Estimated by a model fitted to DFT

{"formula": "polar orthorhombic hafnium oxide", "sg": "Pca21, no. 29", "case": "Re_Hf–O_i", "xc": "surrogate HSE06 hybrid DFT", "binding energy E_b for Re_Hf³⁻ + O_i²⁻ -> (Re_Hf-O_i)⁵⁻ (isolated defects minus complex) [eV]": -0.23}